Estimates, from a fitted model

# ML-estimated formation enthalpy [eV/atom]; ML-estimated Debye temperature θ_D [kelvins]; ML-estimated atomic volume [Å³]; ML-estimated bulk modulus [GPa]
La3O4: -3.7 329 16.88 111
TbBrO: -3.3 239 20.0 47.8
AgNdF4: -3.2 285 14.77 81
Au3SbSe4: -0.05 140 24.8 42.9
Mo0.61Pt2.39: -0.20 293 14.96 271
Pd2Sc2S7: -1.1 287 19.32 59
AgO2: 0.08 308 12.13 79
Ir2Ba3O7 [Ccce]: -2.1 296 15.35 121
Eu2SmF9: -4.2 321 13.35 80
LiHoO2 [Pnma]: -3.3 426 12.84 108
Fe2GeO5 [P-1]: -1.8 546 10.96 161
Gd5Ga6Te: -0.8 259 23.0 71
Au2Cl: -0.11 84.9 22.9 32.7
Pt2B: -0.21 255 12.77 251
LaN0.9024O0.0376: -1.7 349 18.32 119
MgAs2: -0.41 267 23.9 41.1